Estimates for ideal, clean interfaces

crystal; theory; remark; work of separation [J/m²]
hexagonal AuSn(10-10) on top of cubic LaTe(100); estimated r²SCAN+rVV10; -; 1.18
I4/mmm TiAl3(001) on Fm-3m Co(110); estimated r²SCAN+rVV10; -; 4.3
cubic Rb₂O(110) on top of tetragonal Sr₄As₂O(001); estimated r²SCAN+rVV10; -; 0.7
trigonal Ti₃O(10-10) on top of cubic LaPb₃(100); estimated r²SCAN+rVV10; -; 2.51
orthorhombic CrB(111) on top of orthorhombic MgSiN₂(100); estimated r²SCAN+rVV10; this method failed a lab check: work of separation; 2.49
tetragonal Ca₃BN₃(110) on top of orthorhombic Si₂N₂O(100); estimated r²SCAN+rVV10; -; 1.77
tetragonal Hf₃Si₂(100) on top of tetragonal MnF₂(100); estimated r²SCAN+rVV10; this method failed a lab check: work of separation; 2.18
rhombohedral BaSnF₆(10-10) on top of orthorhombic Y₃TaO₇(010); estimated r²SCAN+rVV10; -; 1.21
Nb(110) on Hf-ended HfB2(0001) (aluminium diboride structure); estimated r²SCAN+rVV10; this method has passed no lab check, and failed one on pairs that react; 4.66
P63/mcm Ti5Si3(10-10) on R-3c Ni3C(01-12); estimated r²SCAN+rVV10; -; 4.69
tetragonal CoPt(101) on top of hexagonal MoTe₂(0001); estimated r²SCAN+rVV10; this method failed a lab check: work of separation; 1.16
P63/mmc Co(10-11) on R-3m PdCoO2(0001); estimated r²SCAN+rVV10; -; 4.66
rhombohedral GeTe(11-20) on top of trigonal SrMg₂N₂(10-11); estimated r²SCAN+rVV10; -; 0.6
hexagonal Yb₃Si₅(10-11) on top of face-centered cubic Ag(110); estimated r²SCAN+rVV10; -; 2.02
cubic HoTl(110) on top of α-CdP₂(110); estimated r²SCAN+rVV10; this method failed a lab check: work of separation; 1.54
P4132 Ta3Al2C(100) on Pm-3n Cr3Si(100); estimated r²SCAN+rVV10; -; 4.75
tetragonal HfH₂(101) on top of tetragonal CoPt(100); estimated r²SCAN+rVV10; -; 3.75
hexagonal Hf₂S(0001) on top of hexagonal Na₃As(10-10); estimated r²SCAN+rVV10; this method failed a lab check: work of separation; 1.27
α-W(111) on top of tetragonal WSi₂(110); estimated r²SCAN+rVV10; -; 4.76
cubic CoGa(110) on top of cubic NaBr(100); estimated r²SCAN+rVV10; this method failed a lab check: work of separation; 0.34
Pm-3m YZn(111) on C2/m TaAs2(10-1); estimated r²SCAN+rVV10; -; 2.59
Ga(010) on BaF2(110) (fluorite structure); estimated r²SCAN+rVV10; this method failed a lab check: a work of adhesion's change between two substrates; 0.4
Pm-3n Nb3Au(100) on P-6m2 ZrTe(10-11); estimated r²SCAN+rVV10; -; 3.15
rhombohedral Ti₅Al₂C₃(0001) on top of cubic TbHg(100); estimated r²SCAN+rVV10; -; 3.17